Rough figures, taken from calculations and perturbed at random

Q: What does approximate HSE06 give for fluorine at an oxygen site paired with a Zr_Hf substitution in HfO2 in Pca21 (remark: some electrons of F_O–Zr_Hf(-3) may be the host's own)?
A: The thermodynamic 0/-3 level above the valence band is 5.16 eV.